Machine-learning estimates, not calculations

Compound, System, Theory, Binding energy (positive if they attract) (Fermi level at the host's own trapped hole's level) [eV]
baddeleyite-type hafnium oxide, Be-Ba pair (Be_i–Ba_Hf), ML-estimated DFT-HSE06, -0.2